Neural-network predictions for possibly hypothetical materials:

ML-DFT-r2SCAN run on hafnium zirconium tin oxide (HfZrSn₂O₈) (I-4m2), at T = 300 K finished: heat-capacity-weighted anharmonic linewidth-to-frequency ratio in percent = 1.89
ML-DFT-r2SCAN run on intermetallic TaNiSn₄Zr₂ (P4/mmm) finished: magnetic moment per atom = 0.000 μB per atom